Properties predicted by machine learning (not simulated directly)

## tetragonal AlAuY2 in #123
ML-DFT (r2SCAN) results
bulk modulus: 78 GPa

## CH4N3Rb in Pnma
ML-r2SCAN+rVV10 results
bulk modulus: 29.5 GPa

## orthorhombic Ni3RuSi2 in #26
ML-DFT (r2SCAN) results
bulk modulus: 231 GPa

## Sc5Ta2Nb3Ge5 in C2/m
ML-DFT (r2SCAN) results
bulk modulus: 125 GPa

## tetragonal AuNb2Zr2 in #139
ML-DFT (r2SCAN) results
bulk modulus: 142 GPa

## cubic Ca3MnNb8Te24 in #221
ML-r2SCAN+rVV10 results
bulk modulus: 44.2 GPa

## hexagonal Cs3Cu2Ni4O7 in #174
ML-r2SCAN+U results
bulk modulus: 42.5 GPa

## tetragonal CaIn5Ni in #123
ML-DFT (r2SCAN) results
bulk modulus: 58 GPa